crystal, symmetry, theory, cohesive energy E_c including the spin-orbit interaction [eV per atom]
CdGaSb7Pd9S7, Cmc21, ML-DFT (r2SCAN), 3.61
V3Ni4Pt4, Immm, ML-DFT (r2SCAN), 5.17